Neural-network predictions for real and hypothetical materials (not calculations):

When IrGe2 (space group I4/mcm) is calculated with ML-r2SCAN meta-GGA, the electron-phonon resistivity at 300 K is 31 μΩ·cm.
When BaSr22Ca (space group No. 123) is calculated with ML-PBEsol + SOC, the electron-phonon resistivity at 300 K is 31 μΩ·cm.